Approximate values from a learned model (not first-principles results).

monoclinic CsCo2Ag2Se5S8 (C2, no. 5), missing Co atom by ML-HSE06 (remark: further charges may be stable) → (0/+1) charge transition level above the VBM 0.3 eV
CaO2 (C2/c), Ca vacancy by ML-r2SCAN+rVV10 with HSE06 band edges (remark: further charges may be stable) → (0/+1) charge transition level above the VBM 0.7 eV
tetragonal rubidium strontium uranium oxide Rb2SrU2O7 (I4/mmm, no. 139), substitutional Ba on the Sr site by ML-HSE06 (remark: further charges may be stable) → (0/+1) charge transition level above the VBM 0.7 eV
AgP15 (P-1), Se on P's site by ML-HSE06 (remark: further charges may be stable) → (0/+1) charge transition level above the VBM 1.2 eV
triclinic Na3SbO (P-1, no. 2), missing O atom by ML-r2SCAN with HSE06 band edges (remark: further charges may be stable) → (0/+1) charge transition level above the VBM 0.5 eV
CdB2O2(OH)4 (C2/c), Si on B's site by ML-r2SCAN with HSE06 band edges (remark: further charges may be stable) → (0/+1) charge transition level above the VBM 5.0 eV
Bi2TeS2 (R3m), F on S's site by ML-r2SCAN+rVV10 with HSE06 band edges (remark: further charges may be stable) → (0/+1) charge transition level above the VBM 1.2 eV
SnSe (Pnma), Tm on Sn's site by ML-r2SCAN+rVV10 with HSE06 band edges (remark: further charges may be stable; 4f levels left out) → (0/+1) charge transition level above the VBM 1.0 eV
hexagonal copper gallium oxide CuGaO2 (P63/mmc, no. 194), interstitial O by ML-HSE06 (remark: further charges may be stable) → (0/+1) charge transition level above the VBM 0.7 eV
trigonal Hf2(CN2)N2 (P-3m1, no. 164), substitutional S on the N site by ML-HSE06 (remark: further charges may be stable) → (0/+1) charge transition level above the VBM 2.6 eV
Al2SiO5 (Pmmn), interstitial O by ML-r2SCAN with HSE06 band edges (remark: further charges may be stable) → (0/+1) charge transition level above the VBM 1.4 eV
cubic mercury sulfide HgS (F-43m, no. 216), substitutional Pr on the Hg site by ML-HSE06 (remark: further charges may be stable; 4f levels left out) → (0/+1) charge transition level above the VBM 0.4 eV